Surrogate-model predictions

Formula	Space group	System	Theory	Result
ferroelectric orthorhombic HfO2	-	substitutional molybdenum on the hafnium sublattice beside fluorine on the oxygen site	ML-estimated HSE06	binding energy of the pair in charge state -4 1.03 eV
rhombohedral LaAlO3	-	oxygen replacing a lanthanum atom paired with yttrium replacing a lanthanum atom	ML-estimated HSE06	pair binding energy (O_La(-4) + Y_La(0) → O_La–Y_La(-4)) 0.32 eV
wurtzite AlN	-	calcium replacing an aluminum atom paired with iron at an aluminum site	estimated HSE06	binding energy evaluated at the valence band's top 0.03 eV
rock-salt MgO	-	F at a site normally held by O and the Li_i defect side by side	ML-HSE06	energy released by the reaction F_O(+1) + Li_i(+1) + 2 e⁻ → F_O–Li_i(0) 0.33 eV
wurtzite GaN	P63mc	La on Ga's site next to interstitial vanadium (V, which isn't a vacancy)	ML-estimated HSE	binding energy E_b (isolated defects minus complex) for neutral pair from neutral constituents 0.45 eV
diamond cubic Si	-	N_Si substitution next to a Na interstitial	ML-HSE06	binding energy of the neutral pair 1.38 eV
wurtzite ZnO	-	Ge_Zn-In_Zn complex	surrogate HSE06	stabilization energy of the pair in Ge_Zn(+2) + In_Zn(+1) → Ge_Zn–In_Zn(+3) -0.9 eV
beta-Ga2O3	C2/m	first-neighbour pair formed by Ge at a site normally held by Ga and the Si-on-O substitution	surrogate HSE06	association energy for Ge_Ga(+1) + Si_O(+5) → Ge_Ga–Si_O(+6) -1.29 eV
zinc-blende InP	-	complex of Cd occupying one In site and Mo at a site normally held by In at nearest-neighbour separation	ML-estimated HSE06	energy lowering upon pairing, Cd_In(-1) + Mo_In(+3) → Cd_In–Mo_In(+2) 0.79 eV
anatase TiO2	-	first-neighbour pair formed by Nb substituting for Ti and the C-on-O substitution	ML-HSE06	reaction energy gain for C_O(+2) + Nb_Ti(+1) → C_O–Nb_Ti(+3) -0.05 eV
diamond-cubic Ge	Fd-3m	Be_Ge substitutional defect as a nearest neighbour of O on the Ge sublattice	estimated HSE06	stabilization energy of the pair in Be_Ge(-2) + O_Ge(+1) → Be_Ge–O_Ge(-1) 1.17 eV
diamond	-	interstitial Mn atom immediately neighbouring a single H atom replacing C	estimated HSE06	complex binding energy, H_C(-3) + Mn_i(+1) → H_C–Mn_i(-2) 5.54 eV
bixbyite In2O3	Ia-3	sulfur on the oxygen site paired with a missing oxygen atom	ML-predicted HSE06	energy lowering upon pairing, S_O(0) + v_O(+2) → S_O–v_O(+2) 0.54 eV
CuAu-I ordered InGaAs2	P-4m2	vacancy on the indium site beside substitutional manganese on the gallium sublattice, an ordered alloy	ML-estimated HSE06	binding energy (positive if they attract) (between neutral defects) 0.32 eV
HfZrO4	Pc	Mn at a site normally held by Zr with Si at a site normally held by Zr as its nearest neighbour, an ordered alloy	estimated HSE06	binding energy (Fermi level at the host's own trapped hole's level) 0.33 eV
zinc-blende GaAs	-	Al_Ga substitution next to an extra, interstitial arsenic atom	ML-HSE06	complex binding energy, Al_Ga(0) + As_i(+1) → Al_Ga–As_i(+1) 0.26 eV